Approximate values from a learned model for materials that may not exist.

ML-r2SCAN+rVV10 run on Fd-3m ZnFe2O4(100) on P4/mmm CuAu(110) (remark: this method failed a lab check) finished: W_sep = 1.8 J m-2
ML-r2SCAN+rVV10 run on Pt(111) [Fm3̄m] grown on NbSb₂(101̄) [C2/m] (remark: this method failed a lab check) finished: W_sep = 2.5 J m-2
ML-r2SCAN+rVV10 run on Fd-3m Pd13Te3(100) on I4/mcm W2B(101), fit 3 (remark: this method failed a lab check) finished: W_sep = 4.6 J m-2
ML-r2SCAN+rVV10 run on Li(100) [Im3̄m] grown on Nb₃S₄(112̄0) [P6₃/m] (remark: this method failed a lab check) finished: W_sep = 1.7 J m-2
ML-r2SCAN+rVV10 run on BN(0001) [P6₃/mmc] grown on BaSiN₂(010) [Cmce] (remark: this method failed a lab check) finished: W_sep = 0.3 J m-2
ML-r2SCAN+rVV10 run on Ti₂AlC(0001) [P6₃/mmc] grown on MgWO₄(111̄) [P2/c] (remark: this method failed a lab check) finished: W_sep = 3.4 J m-2
ML-r2SCAN+rVV10 run on YSe(100) [Fm3̄m] grown on Ni₂Si(001) [Pnma] (remark: this method failed a lab check) finished: W_sep = 2.2 J m-2
ML-r2SCAN+rVV10 run on LiO(101̄0) [P6₃/mmc] grown on MgGeN₂(010) [Pna2₁] (remark: this method failed a lab check) finished: W_sep = 0.9 J m-2
ML-r2SCAN+rVV10 run on TiSi(210) [Pnma] grown on WSi₂(001) [I4/mmm] (remark: this method failed a lab check) finished: W_sep = 2.9 J m-2
ML-r2SCAN+rVV10 run on Ta₂GaC(0001) [P6₃/mmc] grown on MoO₂(010) [P2₁/c], fit 2 (remark: this method failed a lab check) finished: W_sep = 3.9 J m-2
ML-r2SCAN+rVV10 run on NdCd(110) [Pm3̄m] grown on CaIn₂P₂(0001) [P6₃/mmc], fit 2 (remark: this method failed a lab check) finished: W_sep = 2.0 J m-2
ML-r2SCAN+rVV10 run on SrAl₄O₇(110) [C2/c] grown on ScNi₂(110) [Fd3̄m] (remark: this method failed a lab check) finished: W_sep = 2.7 J m-2
ML-r2SCAN+rVV10 run on CsPbF₃(100) [Pm3̄m] grown on SrO(100) [Fm3̄m] (remark: this method failed a lab check) finished: W_sep = 0.7 J m-2
ML-r2SCAN+rVV10 run on ZrGeO₄(001) [I4₁/a] grown on B₆P(101̄1) [R3̄m] (remark: this method failed a lab check) finished: W_sep = 2.2 J m-2
ML-r2SCAN+rVV10 run on La₂O₂Te(103) [I4/mmm] grown on ZrOS(110) [P2₁3] (remark: this method failed a lab check) finished: W_sep = 1.2 J m-2
ML-r2SCAN+rVV10 run on Bi₂Se₃(0001) [R3̄m] grown on ZrSe₃(001) [P2₁/m] (remark: this method failed a lab check) finished: W_sep = 0.3 J m-2
ML-r2SCAN+rVV10 run on Pnma PtSi(101) on P2/c GdTaO4(001), fit 2 (remark: this method failed a lab check) finished: W_sep = 1.0 J m-2
ML-r2SCAN+rVV10 run on RbCl(100) [Fm3̄m] grown on CoSn(101̄0) [P6/mmm] (remark: this method failed a lab check) finished: W_sep = 0.4 J m-2
ML-r2SCAN+rVV10 run on ZrB₂(0001) [P6/mmm] grown on VIr₃(100) [Pm3̄m] (remark: this method failed a lab check) finished: W_sep = 6.5 J m-2
ML-r2SCAN+rVV10 run on Fm-3m Ag(111) on P-3m1 SiTe2(0001) (remark: this method failed a lab check) finished: W_sep = 1.1 J m-2
ML-r2SCAN+rVV10 run on Fm-3m Ac(100) on Pbca ZnAs(010) (remark: this method failed a lab check) finished: W_sep = 2.1 J m-2
ML-r2SCAN+rVV10 run on NbN(101̄0) [P6̄m2] grown on Sr₄As₂O(001) [I4/mmm] (remark: this method failed a lab check) finished: W_sep = 1.0 J m-2
ML-r2SCAN+rVV10 run on P63/mcm Sc5Si3(10-10) on P3221 SiO2(10-10) (remark: this method failed a lab check) finished: W_sep = 3.4 J m-2
ML-r2SCAN+rVV10 run on Imm2 Cu2SnTe3(010) on P-4m2 InGaP2(112) [zincblende (110)] (remark: this method failed a lab check) finished: W_sep = 0.8 J m-2
ML-r2SCAN+rVV10 run on Ca₂Nb₂O₇(110) [Fd3̄m] grown on Cs₂TeCl₆(100) [Fm3̄m] (remark: this method failed a lab check) finished: W_sep = 0.3 J m-2
ML-r2SCAN+rVV10 run on La₂O₃(0001) [P3̄m1] grown on BaCO₃(100) [Pnma] (remark: this method failed a lab check) finished: W_sep = 0.9 J m-2
ML-r2SCAN+rVV10 run on PtSb(101̄0) [P6₃/mmc] grown on AgBr(100) [Fm3̄m] (remark: this method failed a lab check) finished: W_sep = 0.6 J m-2
ML-r2SCAN+rVV10 run on GaS(0001) [P6₃/mmc] grown on SiO₂(001) [I4̄2d] (remark: this method failed a lab check) finished: W_sep = 0.5 J m-2
ML-r2SCAN+rVV10 run on P4/mmm TaRu(110) on P63/mmc Ti2AlC(0001) (remark: this method failed a lab check) finished: W_sep = 5.1 J m-2
ML-r2SCAN+rVV10 run on Pd(100) [Fm3̄m] grown on ZnWO₄(111) [P2/c] (remark: this method failed a lab check) finished: W_sep = 1.2 J m-2
ML-r2SCAN+rVV10 run on Fm-3m Li2Se(110) on P-4m2 AlGaAs2(100) [zincblende (110)] (remark: this method failed a lab check) finished: W_sep = 1.3 J m-2
ML-r2SCAN+rVV10 run on HfO₂(110) [Pca2₁] grown on Ba₂CaWO₆(001) [I4/m] (remark: this method failed a lab check) finished: W_sep = 2.2 J m-2